At the ML model of a learned potential level, a-Sb<sub>41</sub>Se<sub>22</sub>Ge<sub>19</sub>S<sub>18</sub> shows a mass density of 4.9 g/cm^3. At the ML-r²SCAN with HSE06 band edges level, the H-terminated diamond(100)/Lu interface (remark: this method failed a lab check) shows an n-type SBH of 4.1 eV.